Estimated by a model fitted to DFT

cubic zinc telluride (F-43m, #216), diffusion of interstitial molybdenum, zinc-blende, 4+ charge state / estimated r²SCAN / migration barrier: 1.39 eV
theta-aluminium oxide, nickel interstitial defect adjacent to lutetium on the aluminum site (Ni_i–Lu_Al) / surrogate HSE / association energy for Fermi energy at mid-gap (> 0 is attractive): 0.2 eV
rutile (titania), copper on the titanium site adjacent to boron on the titanium site (CuTi–BTi) / surrogate HSE (remark: shallow levels aren't counted) / (-3/-4) charge transition level above the VBM: 1.92 eV
cubic gallium antimonide (F-43m, #216), gallium-vacancy-assisted migration of gallium-site rhenium, zinc-blende, 1+ charge state / ML-estimated HSE / migration barrier: 2.01 eV
cubic zinc(II) sulfide (F-43m, #216), sulfur-vacancy-assisted migration of sulfur-site selenium, zinc-blende, 2- charge state / ML-predicted r²SCAN / migration barrier: 2.68 eV
monoclinic zirconium oxide, chlorine interstitial defect adjacent to sodium on the zirconium site (Cl_i–Na_Zr) / ML-HSE / association energy for Fermi energy at mid-gap (> 0 is attractive): 1.39 eV
3C-SiC (F-43m), Ge on Si's site next to Pd on C's site / estimated HSE / association energy for Ge_Si[0] + Pd_C[+1] -> (Ge_Si-Pd_C)[+1] (> 0 is attractive): 0.16 eV
zircon-type hafnium orthosilicate, iron on the silicon site adjacent to barium on the hafnium site (FeSi–BaHf) / ML-HSE / association energy for Ba_Hf[0] + Fe_Si[+2] -> (Ba_Hf-Fe_Si)[+2] (> 0 is attractive): 0.55 eV
wurtzite AlN (P63mc), Zr on Al's site next to interstitial Al / ML-predicted HSE / association energy for Zr_Al[0] + Al_i[0] -> (Zr_Al-Al_i)[0] (> 0 is attractive): 2.24 eV
cubic dicopper oxide (Pn-3m, #224), diffusion of interstitial cobalt, cuprite, 1+ charge state / ML-estimated r²SCAN / migration barrier: 0.71 eV
orthorhombic hafnium dioxide (Pca2_1, #29), rhenium on the hafnium site adjacent to iodine on the oxygen site (ReHf–IO) / ML-estimated HSE (remark: shallow levels aren't counted) / (-1/-2) charge transition level below the CBM: 1.15 eV
sinoite (disilicon dinitride oxide), gallium on the silicon site adjacent to aluminum on the silicon site (GaSi–AlSi) / surrogate HSE / association energy for neutral defects (> 0 is attractive): 0.4 eV
α-quartz silicon dioxide (P3_221, #154), potassium interstitial defect adjacent to a copper interstitial defect (K_i–Cu_i) / surrogate HSE / association energy for Cu_i[+1] + K_i[+1] -> (Cu_i-K_i)[+2] (> 0 is attractive): -0.91 eV
HfZrO4 (Pc), C on Hf's site next to Fe on Hf's site, an ordered alloy / ML-HSE / association energy for C_Hf[+2] + Fe_Hf[+1] -> (C_Hf-Fe_Hf)[+3] (> 0 is attractive): 0.44 eV
diamond (carbon), sodium interstitial defect adjacent to a lithium interstitial defect (Na_i–Li_i) / estimated HSE / association energy for Li_i[-1] + Na_i[+1] -> (Li_i-Na_i)[0] (> 0 is attractive): 2.72 eV
wurtzite GaN (P63mc), Ta on Ga's site next to interstitial Cr / ML-HSE (remark: shallow levels aren't counted) / (+3/+2) charge transition level above the VBM: 1.37 eV
alpha-germanium, substitutional nitrogen dopant adjacent to a substitutional fluorine dopant (NGe–FGe) / ML-predicted HSE / association energy for Fermi energy at the conduction band edge (> 0 is attractive): 1.99 eV
rutile SnO2 (P42/mnm), N on O's site next to interstitial vanadium (V, which isn't a vacancy) / ML-estimated HSE / association energy for N_O[0] + vanadium_i[+3] -> (N_O-vanadium_i)[+3] (> 0 is attractive): 0.43 eV
cubic zinc(II) selenide, beryllium interstitial defect adjacent to antimony on the zinc site (Be_i–Sb_Zn) / ML-estimated HSE (remark: shallow levels aren't counted) / (+3/+1) charge transition level above the VBM: 0.9 eV
hexagonal molybdenum(IV) sulfide (P6_3/mmc, #194), diffusion of interstitial nickel, bulk 2H, 1+ charge state / estimated r²SCAN / migration barrier: 0.72 eV
monoclinic IGZO (P2/m, #10), niobium on the zinc site adjacent to lithium on the zinc site (NbZn–LiZn), ordered alloy / ML-estimated HSE / association energy for neutral defects (> 0 is attractive): 2.91 eV
argutite (germanium oxide), vanadium interstitial defect adjacent to silicon on the germanium site / ML-predicted HSE (remark: shallow levels aren't counted) / (+1/0) charge transition level above the VBM: 3.49 eV
hexagonal boron nitride, beryllium on the boron site adjacent to silver on the boron site (BeB–AgB) / estimated HSE / association energy for Ag_B[-1] + Be_B[-1] -> (Ag_B-Be_B)[-2] (> 0 is attractive): -0.25 eV
zinc-blende GaAs (F-43m), In on Ga's site next to Ti on Ga's site / ML-predicted HSE (remark: shallow levels aren't counted) / (+1/0) charge transition level above the VBM: 0.68 eV
cubic magnesia (Fm-3m, #225), hydrogen interstitial defect adjacent to a chlorine interstitial defect (H_i–Cl_i) / ML-predicted HSE (remark: shallow levels aren't counted) / (+2/+1) charge transition level above the VBM: 2.62 eV
A-lanthanum(III) oxide, zinc on the lanthanum site adjacent to fluorine on the oxygen site (ZnLa–FO) / surrogate HSE (remark: shallow levels aren't counted) / (+2/+1) charge transition level above the VBM: 0.62 eV
hexagonal cobalt (P6_3/mmc, #194), cobalt-vacancy-assisted migration of cobalt-site silicon, hcp / ML-r²SCAN / migration barrier: 0.81 eV
2H-tungsten diselenide, zirconium on the tungsten site adjacent to oxygen on the selenium site (ZrW–OSe) / surrogate HSE / association energy for O_Se[0] + Zr_W[-2] -> (O_Se-Zr_W)[-2] (> 0 is attractive): 0.49 eV
fluorite calcium fluoride, nitrogen on the fluorine site adjacent to molybdenum on the calcium site (NF–MoCa) / ML-estimated HSE (remark: shallow levels aren't counted) / (-2/-3) charge transition level above the VBM: 9.41 eV
tetragonal strontium titanium oxide (I4/mcm, #140), diffusion of interstitial hydrogen, tetragonal, 1- charge state / ML-predicted r²SCAN / migration barrier: 0.92 eV
beta-silicon nitride (P6_3/m, #176), iron interstitial defect adjacent to a nitrogen vacancy (Fe_i–V_N) / estimated HSE / association energy for V_N[0] + Fe_i[+1] -> (V_N-Fe_i)[+1] (> 0 is attractive): 2.16 eV
InGaAs2 (P-4m2), B migration by the interstitial mechanism, ordered zinc-blende, charge -1 / ML-HSE / migration barrier: 1.03 eV